Machine-learning estimates, not calculations

| crystal | method | remark | work of separation [J/m²] |
|---|---|---|---|
| Ce(001)–MoB$_{2}$(10$\bar{1}$4) interface | surrogate r2SCAN+rVV10 | this method has passed no lab check, and failed one on pairs that react | 3.4 |
| Fm-3m YB12(110) on P63/mcm Hf5Si3(10-10) | surrogate r2SCAN+rVV10 | - | 4.9 |
| orthorhombic PtGe(101) on tetragonal TlInTe$_{2}$(110) | surrogate r2SCAN+rVV10 | this method failed a lab check: work of separation | 1.1 |
| rhombohedral CdCN$_{2}$(01$\bar{1}$2) on SnSe(100) [Pnma] | surrogate r2SCAN+rVV10 | - | 0.4 |
| bct In(101) on hexagonal Re(10$\bar{1}$0) | surrogate r2SCAN+rVV10 | - | 3 |
| body-centered cubic W(110) on rhombohedral AlF$_{3}$(10$\bar{1}$4) | surrogate r2SCAN+rVV10 | this method failed a lab check: work of separation | 0.8 |
| ζ-Fe2N-type W$_{2}$C(010) on antifluorite K$_{2}$Te(110) | surrogate r2SCAN+rVV10 | this method failed a lab check: work of separation | 1.3 |
| cubic TiIr$_{3}$(100) on cubic PtAl(100) | surrogate r2SCAN+rVV10 | - | 3.9 |
| B2 NdCd(110) on fcc Cu(110) | surrogate r2SCAN+rVV10 | - | 2.6 |
| tetragonal PbTiO$_{3}$(210) on orthorhombic BaZnF$_{4}$(010) | surrogate r2SCAN+rVV10 | - | 0.9 |
| tetragonal TiAl(101) on trigonal Se(10$\bar{1}$0) | surrogate r2SCAN+rVV10 | this method failed a lab check: work of separation | 3 |
| Pm-3m NbRh3(100) on I41/amd BaCu2O2(001) | surrogate r2SCAN+rVV10 | this method failed a lab check: work of separation | 2.7 |
| Pm-3m ThRh3(110) on Ama2 Sr2SnS4(100) | surrogate r2SCAN+rVV10 | this method failed a lab check: work of separation | 1.8 |
| rhombohedral PdCoO$_{2}$(01$\bar{1}$5) on orthorhombic BaZnF$_{4}$(010) | surrogate r2SCAN+rVV10 | this method failed a lab check: work of separation | 0.7 |
| orthorhombic PdF$_{4}$(100) on orthorhombic PtF$_{4}$(010) | surrogate r2SCAN+rVV10 | - | 1.9 |
| P6/mmm YCu5(10-10) on P63/mmc Sm(0001) | surrogate r2SCAN+rVV10 | - | 2.6 |
| tetragonal Ta$_{3}$B$_{2}$(111) on orthorhombic Sr$_{2}$Sn(001) | surrogate r2SCAN+rVV10 | this method failed a lab check: work of separation | 1.8 |
| cubic CoSi$_{2}$(111) on cubic ZnS(111)B | surrogate r2SCAN+rVV10 | this method failed a lab check: work of separation | 1.1 |
| hexagonal Cr$_{2}$AlC(0001) on orthorhombic Hf$_{3}$AlN(001) | surrogate r2SCAN+rVV10 | - | 4.2 |
| I41/amd CaCrO4(100) on R-3m CdCN2(11-20) | surrogate r2SCAN+rVV10 | - | 0.5 |
| monoclinic TiO(20$\bar{1}$) on tetragonal ZrAl$_{3}$(001) | surrogate r2SCAN+rVV10 | - | 2.2 |
| cubic LaRu$_{2}$(110) on orthorhombic CdP$_{2}$(100) | surrogate r2SCAN+rVV10 | this method failed a lab check: work of separation | 2 |
| rhombohedral perovskite LaCuO$_{3}$(01$\bar{1}$2) on ε-Ni$_{3}$N(0001) | surrogate r2SCAN+rVV10 | - | 3.8 |
| Fm-3m Li2Se(111) on I-42d AgAlTe2(110) | surrogate r2SCAN+rVV10 | - | 0.2 |
| tetragonal NbP(101) on inverse perovskite Ti$_{3}$InN(110) | surrogate r2SCAN+rVV10 | - | 4.4 |
| rhombohedral NaHoS$_{2}$(0001) on tetragonal PbTiO$_{3}$(100) | surrogate r2SCAN+rVV10 | - | 0.8 |
| orthorhombic ZrPtGe(001) on tetragonal TbPO$_{4}$(100) | surrogate r2SCAN+rVV10 | this method failed a lab check: work of separation | 0.9 |
| Pnma PtSi(011) on P63/mmc Dy(10-10) | surrogate r2SCAN+rVV10 | - | 3.7 |
| Fm-3m Pd(111) on P63/mmc AuSn(10-11) | surrogate r2SCAN+rVV10 | - | 3 |
| α-Ti$_{3}$AlC$_{2}$(0001) on cubic YSb(100) | surrogate r2SCAN+rVV10 | - | 2.4 |
| rutile-type RuO$_{2}$(101) on orthorhombic SiSe$_{2}$(110) | surrogate r2SCAN+rVV10 | this method failed a lab check: work of separation | 0.3 |
| tetragonal MoO$_{2}$(100) on tetragonal VNi$_{3}$(112) | surrogate r2SCAN+rVV10 | - | 2.5 |